Estimates, from a fitted model

Columns: ML-estimated dielectric constant; ML-estimated band gap energy [eV]; ML-estimated formation enthalpy per atom [eV/atom]
Ba2LaTa5TiO18 | 61, 3.60, -3.27
Rb2As4O7 | 7.2, 3.85, -1.60
Mg0.19Cd0.81CO3 | 9.8, 4.99, -1.69
PbSn0.65Ti0.35O3 | 524, 3.34, -1.93
samarium trihydride (SmH3) | 18.3, 2.48, -0.61
Cs4S5Ga2 | 8.0, 3.58, -1.34
Ba2PrTaO6 | 40.3, 4.28, -3.41
BaH6As2O9 | 7.2, 5.29, -1.55